crystal & space group & method & effective mass of holes [m0] \\
\hline
monoclinic potassium difluorophosphate (KPO$_2$F$_2$) & C2/c & ML-r2SCAN meta-GGA & 13 \\
orthorhombic ordered Cd$_{0.25}$Zn$_{0.75}$Se & Amm2 & ML-r²SCAN+rVV10 & 0.7 \\
cubic Sr$_6$HfSe$_8$ & Fm$\bar{3}$m & ML-r2SCAN meta-GGA & 1.0 \\
tetragonal SrCa$_2$BiP & P4/mmm & ML-r2SCAN meta-GGA & 0.27 \\
rhombohedral NaBa$_3$TcO$_6$ & R$\bar{3}$c & ML-r2SCAN meta-GGA & 7 \\
monoclinic Cu$_3$Ag$_3$P$_2$Se$_2$S$_6$ & Pc & ML-r²SCAN+rVV10 & 1.4 \\
InRuO4 & I41md & ML-r2SCAN meta-GGA & 2.2 \\
Mn3AlAs3 & Pnma & ML-r2SCAN meta-GGA & 1.0 \\